Surrogate-model predictions

With ML-predicted HSE06, we obtain for substitutional Al on the Hf site and Si at a site normally held by O side by side in monoclinic HfO2 a fixed-charge binding energy (q = -3) of 0.47 eV.
Calculations on As on Zr's site next to interstitial Ni in baddeleyite (ZrO2) with ML-HSE06 (remark: shallow levels aren't counted) yield a -1/-3 level relative to the VBM of 4.41 eV.
With ML-HSE06, we obtain for a C atom occupying an In site paired with an extra, interstitial O atom in cubic In2O3 (remark: shallow levels aren't counted) an energy of the +2/+1 transition above the valence band top of 0.81 eV.
With ML-estimated HSE06, we obtain for C on Ga's site next to interstitial Cl in hexagonal GaN a binding energy (positive if they attract) (Fermi level at the conduction band's bottom) of 2.4 eV.
Calculations on the Ge-on-C substitution adjacent to an empty Si lattice site in 4H-SiC (space group P63mc) with surrogate HSE06 yield a binding energy for all-neutral constituents of 2.91 eV.
With ML-HSE06, we obtain for As on Si's site next to Zn on Si's site in quartz (SiO2) (space group P3221) a complex binding energy, As_Si(+1) + Zn_Si(-1) → As_Si–Zn_Si(0) of 1.55 eV.
With ML-estimated HSE06, we obtain for a S_O substitution beside a gallium atom occupying a zirconium site in HfZrO4 (space group Pc) (an ordered alloy) a Fermi-level-dependent binding energy at the host's own trapped hole's level of 2.57 eV.
Calculations on the nearest-neighbour pair of the H_i defect and substitutional Y on the Al site in theta-Al2O3 (space group C2/m) with estimated HSE06 yield a fixed-charge binding energy for Y_Al(0) + H_i(+1) → Y_Al–H_i(+1) of 0.26 eV.